Values estimated by a neural network for known or invented materials (not calculations)

Crystal, Space group, Method, Mean linear thermal expansion at 300 K [ppm/K]
Ir₂MnAl, "Fm-3m, No. 225", ML-r2SCAN meta-GGA, 7.7